| Compound | Symmetry | Theory | Mean sound speed [km/s] |
|---|---|---|---|
| Zr9BiPd13Au | #33 | ML-DFT-r2SCAN | 2.4 |
| Ti3Mn2Ru | C2 | ML-DFT-r2SCAN | 3.7 |
| Hf4Nb2ZnB10 | #174 | ML-DFT-r2SCAN | 4.9 |
| ZrSrAu2 | #123 | ML-DFT-r2SCAN | 1.9 |
| CuGa4S3Br | #14 | ML-r2SCAN+rVV10 | 2.3 |
| Pt3Ag4 | #166 | ML-DFT-r2SCAN | 2.1 |
| Ir3GaAl2 | #123 | ML-DFT-r2SCAN | 3.0 |
| Sc4AlCu2Ni3Pt2 | #166 | ML-DFT-r2SCAN | 2.8 |
| La6AgAl5 | #156 | ML-DFT-r2SCAN | 2.4 |
| Ca4Zn3(CN)2C | #12 | ML-DFT-r2SCAN | 3.5 |
| C6H4SrN5 | P-1 | ML-r2SCAN+rVV10 | 2.6 |
| Hf2FeGa3Al2 | #156 | ML-DFT-r2SCAN | 3.3 |
| La2In2Ga3 | #12 | ML-DFT-r2SCAN | 2.6 |
| K2Na4Ti2RuO9 | #12 | ML-DFT-r2SCAN | 4.0 |
| Tl2HfSi2O7 | #11 | ML-DFT-r2SCAN | 2.5 |
| Fe2In3 | #194 | ML-DFT-r2SCAN | 2.5 |
| Ba4CoMoO8 | #63 | ML-r2SCAN+U | 3.0 |
| C24H20BK | #121 | ML-r2SCAN+rVV10 | 2.2 |
| Ni4CuIn | #12 | ML-DFT-r2SCAN | 2.9 |
| Bi2Sn2O7 | #92 | ML-DFT-r2SCAN | 3.0 |
| Pt2MoRh | #225 | ML-DFT-r2SCAN | 3.0 |
| Cu2AuF6 | P21/c | ML-DFT-r2SCAN | 1.7 |
| TiAl2B6 | #191 | ML-DFT-r2SCAN | 7.1 |
| Ge30H30Dy2N2O16 | #2 | ML-r2SCAN+rVV10 | 1.8 |
| GaYAuZn | F-43m | ML-DFT-r2SCAN | 1.8 |
| Ba2Ag2GeSi | #164 | ML-DFT-r2SCAN | 2.2 |
| Sr2MgTe3O12 | #166 | ML-DFT-r2SCAN | 3.7 |
| HfZrCu3Sb4 | #221 | ML-DFT-r2SCAN | 2.5 |
| C4H12F10As2U2 | P21/c | ML-r2SCAN+rVV10 | 2.1 |
| Ba2PdIn2 | P-1 | ML-DFT-r2SCAN | 1.6 |
| ZrTe2S6 | #84 | ML-DFT-r2SCAN | 2.1 |
| Ca6Mg3TiNi2Ir3 | #174 | ML-DFT-r2SCAN | 2.5 |